Estimated by a model fitted to DFT

Within ML-estimated r2SCAN+rVV10, Sb(0001) on MoO2(100) (tugarinovite structure) (remark: this method has passed no lab check, and failed one on pairs that react) is found to have a separation work of 0.52 J m⁻².

TiGa₃(001) grown on ZrSiSe(001) was studied in ML-estimated r2SCAN+rVV10, where its ideal work of separation (W_sep) equals 1.4 J m⁻².

Within ML-estimated r2SCAN+rVV10, Ti₅Si₄(100) grown on MoC(101̄0) is found to have an ideal work of separation (W_sep) of 4.41 J m⁻².

Within ML-estimated r2SCAN+rVV10, Pm-3n V3Si(100) on Cmcm SnSe(010) (remark: this method failed a lab check: work of separation) is found to have an ideal work of separation (W_sep) of 2.07 J m⁻².

the CuPd(110)–Al-terminated V₂AlC(0001) interface was studied in ML-estimated r2SCAN+rVV10 (remark: this method has passed no lab check, and failed one on pairs that react), where its separation work equals 4.15 J m⁻².

Within ML-estimated r2SCAN+rVV10, AuSn(101̄1) grown on Ni(110) is found to have an ideal work of separation (W_sep) of 3.2 J m⁻².

Ru(101̄0) grown on Pb₂ZrTiO₆(110) [perovskite (100)] was studied in ML-estimated r2SCAN+rVV10 (remark: this method failed a lab check: work of separation), where its ideal work of separation (W_sep) equals 2.13 J m⁻².

Within ML-estimated r2SCAN+rVV10, Na(110) grown on LuNiSb(110) (remark: this method failed a lab check: work of separation) is found to have an ideal work of separation (W_sep) of 0.98 J m⁻².

Within ML-estimated r2SCAN+rVV10, hexagonal NbN(101̄0) grown on YGe₃(001) is found to have an ideal work of separation (W_sep) of 1.48 J m⁻².

Within ML-estimated r2SCAN+rVV10, P-3m1 PtSe2(0001) on I41/amd Sn(101) is found to have an ideal work of separation (W_sep) of 0.6 J m⁻².

P4/mmm MnPt(001) on Fm-3m Au(110) was studied in ML-estimated r2SCAN+rVV10, where its ideal work of separation (W_sep) equals 3.44 J m⁻².

WB₂(0001) grown on Fe₃O₄(111) was studied in ML-estimated r2SCAN+rVV10, where its ideal work of separation (W_sep) equals 3.6 J m⁻².

Within ML-estimated r2SCAN+rVV10, P-3m1 PtSe2(0001) on P6/mmm ZrB2(0001) is found to have an ideal work of separation (W_sep) of 2.59 J m⁻².

Within ML-estimated r2SCAN+rVV10, Cu₂SnTe₃(101) grown on Rb₂PbCl₆(111) (remark: this method failed a lab check: work of separation) is found to have an ideal work of separation (W_sep) of 0.99 J m⁻².

Within ML-estimated r2SCAN+rVV10, ScGe(001) grown on TaO₂(100) is found to have an ideal work of separation (W_sep) of 2.02 J m⁻².

Within ML-estimated r2SCAN+rVV10, Ni₃Sn₄(100) grown on HoAs(100) is found to have an ideal work of separation (W_sep) of 1.81 J m⁻².

R-3c Zr3O(0001) on Fm-3m Al(100) was studied in ML-estimated r2SCAN+rVV10, where its ideal work of separation (W_sep) equals 3.75 J m⁻².

MoC(101̄1) grown on CuBr(110) was studied in ML-estimated r2SCAN+rVV10 (remark: this method failed a lab check: work of separation), where its ideal work of separation (W_sep) equals 1.81 J m⁻².

R-3m Bi(01-12) on I41/amd LuPO4(110) was studied in ML-estimated r2SCAN+rVV10 (remark: this method failed a lab check: work of separation), where its ideal work of separation (W_sep) equals 0.29 J m⁻².

Within ML-estimated r2SCAN+rVV10, Cu(111) grown on ScPtSb(100) (remark: this method failed a lab check: work of separation) is found to have an ideal work of separation (W_sep) of 2.01 J m⁻².

Within ML-estimated r2SCAN+rVV10, CaTe(100) grown on SrF₂(110) is found to have an ideal work of separation (W_sep) of 0.45 J m⁻².

LuS(100) grown on LaCuO₃(112̄0) was studied in ML-estimated r2SCAN+rVV10, where its ideal work of separation (W_sep) equals 5.15 J m⁻².

I4/mcm Cr5B3(001) on Pm-3n V3Sb(100) was studied in ML-estimated r2SCAN+rVV10, where its ideal work of separation (W_sep) equals 5.24 J m⁻².

P2/c YTaO4(001) on P21/m ZrSe3(001) was studied in ML-estimated r2SCAN+rVV10, where its ideal work of separation (W_sep) equals 0.31 J m⁻².